Machine-learning estimates for known or invented materials

Compound & Symmetry & Functional & Figure of merit ρλ along the optimal transport axis [×10⁻¹⁶ Ω m²] \\
\hline
Sr4Sc3Ag2 & C2/m & ML-DFT-r2SCAN & 29 \\
Mo2W3Ta3 & Immm, No. 71 & ML-DFT-r2SCAN & 9 \\
SrMnAsO6 & P312 & ML-r²SCAN+U & 109 \\
Nb3Ga3Fe4Rh & Immm & ML-DFT-r2SCAN & 20 \\
Mg3GeGa3 & C2/m, No. 12 & ML-DFT-r2SCAN & 13 \\
HfVB4 & Immm, No. 71 & ML-DFT-r2SCAN & 10 \\
ZnLi3Mg3 & Cmcm, No. 63 & ML-DFT-r2SCAN & 12 \\
Ir5MnNb2 & Immm, No. 71 & ML-DFT-r2SCAN & 11 \\
ZrIrCa2 & Amm2, No. 38 & ML-DFT-r2SCAN & 16 \\
OAl2 & P63/mmc, No. 194 & ML-DFT-r2SCAN & 14 \\
Au2Zn13Mg8Ca & P6mm, No. 183 & ML-DFT-r2SCAN & 16 \\
Cu2IrNi6 & C2/m, No. 12 & ML-DFT-r2SCAN & 9 \\